Estimates, from a fitted model

For each compound: ML-estimated bandgap [eV]; ML-estimated Debye temperature [kelvins]; ML-estimated thermal conductivity [W/(m K)]; ML-estimated point of fusion [K]; ML-estimated formation enthalpy [eV per atom]
Nd3O4: 4.2 348 3.24 2476 -3.75
Mg0.82Sn0.18O: 4.2 628 4.67 1957 -2.71
Na2MnTe0.3Ge2Se5.7: 1.9 183 0.86 867 -0.71
K0.98Ag0.02YS2: 3.9 326 3.46 1833 -2.17
MnSe0.2S1.8: 1.8 337 2.74 1187 -0.72
Li8Sn0.25Ge0.75Se6: 2.5 275 1.88 1125 -1.20
AlSe: 2.3 243 14.3 1375 -0.98
Tl2Cu1.85Li0.15SnS4: 1.4 201 0.62 895 -0.43
GaBaSiF: 0.9 305 2.75 1255 -1.77
Mn0.65Ge1.07Bi1.99Co0.15Te4.85: 0.29 159 0.75 842 -0.24
HfGa2S5: 2.3 265 2.23 1406 -1.25
Rb2SiHgTe4: 1.4 124 0.472 896 -0.64
Na2La4Se7: 2.2 218 1.10 1544 -2.07
Al5Cu6.33S6.7Cl0.3O4 (Imma): 2.5 367 1.62 1381 -1.39
EuEr0.9Tm0.1CuS3: 1.9 267 1.31 1543 -1.93
Cd2MnTa2O8: 3.0 358 2.03 1656 -2.45